Machine-learning estimates

When Cs3Cu3P2 (R-3m) is calculated with ML-hybrid DFT (HSE06), the estimated band gap is 1.96 eV.
When Rb2Li2Sb2S6 (C2/m) is calculated with ML-r²SCAN+rVV10, the mean electron effective mass is 0.66 m_e.
When the CaSnO3–PbHf0.5Ti0.5O3 heterointerface, (001) orientation, at the in-plane lattice constant of SrTiO3 is calculated with an ML model of a dielectric-dependent hybrid+SOC (remark: this method failed a lab check), the hole barrier from the first layer into the second is -1.81 eV.
When interstitial H in Hf3Si2GeO12 (P2/c) is calculated with ML-DD-RSH-CAM (remark: further charges may be stable), the transition level above valence band (0/-1) is 5.89 eV.
We ran ML-HSE06+SOC on the GaAs0.6875Sb0.3125–InP heterointerface, (001) orientation, at the in-plane lattice constant of GaAs (remark: this method failed a lab check) and found that its electron barrier from the first layer into the second is -0.21 eV.
We ran ML-r²SCAN+rVV10 on a-Ta0.9Ba0.1Ox (remark: a learned potential made the glass) and found that its density is 7.38 g/cm³.
We ran ML-DFT (r2SCAN) on Cs2Li5Ca3As5 (P-1) and found that its formation energy is -0.97 eV/atom.
We ran ML-DFT (r2SCAN) on CuMg(SO4)2 (P21/c) (absolute temperature 300 K) and found that its isotopically pure lattice thermal conductivity is 4.2 W/(m K).
When NbW2S5 (Cmcm) is calculated with ML-r²SCAN+rVV10, the estimated band gap is 0.00 eV.
When Cr15Ta16O84(SO4) (R3m) is calculated with ML-r²SCAN+rVV10, the estimated band gap is 2.16 eV.
We ran an ML model of the study of adsorption in HSE06+D4 (starting from r²SCAN's structures) on the (0001) surface of Ti16Cd8C11 (R-3m) and found that its adsorption energy of O by HSE06+D4 is 1.32 eV.
When Sb in Ag at 400 K is calculated with ML-DFT (r2SCAN), the free energy of segregation to grain boundaries is -0.20 eV.
We ran ML-r²SCAN+rVV10 on R3m BaTiO3(11-20) on R-3m Al4C3(0001) (remark: this method failed a lab check) and found that its work of separation is 0.88 J/m².
When Zr2In2Ga3Pb2 (Cmcm) is calculated with ML-DFT (r2SCAN), the bulk modulus is 74 GPa.
When the SrLaPt2P2(11-24) surface (P63/mmc) is calculated with ML-DFT (r2SCAN), the work function is 3.59 eV.
We ran ML-r²SCAN+rVV10 with HSE06 band edges on the orthorhombic AlGaN2(010) [wurtzite (10-10)]/tetragonal K2MgH4(001) interface and found that its valence offset (film less substrate) is 0.86 eV.
We ran ML-DFT (r2SCAN) on RbV2SbO8 (Pnma) and found that its static dielectric constant is 8.5.
When the Y2NiAl2Mg4(010) surface (Cmmm) is calculated with ML-RPBE, the adsorption energy of OH by RPBE is -1.71 eV.
When Fd-3m LaRh2(100) on I41/amd ScPO4(110) is calculated with ML-r²SCAN+rVV10 with HSE06 band edges (remark: this method failed a lab check), the electron barrier is 1.73 eV.
When a substitutional oxygen impurity at the sulfur site (O_S) in HfP2S6 (Fdd2) (defect formation energy minimized over growth conditions) is calculated with ML-r²SCAN+rVV10 with HSE06 band edges (remark: further charges may be stable), the formation energy with Fermi level in mid gap is 0.39 eV.
We ran ML-r²SCAN on a learned potential's paths on gallium vacancy diffusion in Ga4Zr3O12 (P-1) (ion charge: 3, path: the easiest) and found that its migration barrier is 1.63 eV.
We ran ML-DFT (r2SCAN) on the a-ZrO2–Au3Al interface (remark: a learned potential made the glass) and found that its unrelaxed work of separation is 1.52 J/m².
When BaTl (Pm-3m) is calculated with ML-DFT (r2SCAN) (remark: without LO-TO splitting), the highest zone-center phonon frequency is 105 cm-1.
When ZnCdCuO3 (Pc) is calculated with ML-DFT (r2SCAN), the hole mass is 2.44 m_e.